Estimates for ideal, clean interfaces

surrogate r2SCAN+rVV10 run on cubic Ni3Ge (100) on top of tetragonal MnIr (112) finished: W_sep = 4.56 J/m^2
surrogate r2SCAN+rVV10 run on hexagonal PdTe (0001) on top of ε-GaSe (0001) (remark: this method failed a lab check: work of separation) finished: W_sep = 0.31 J/m^2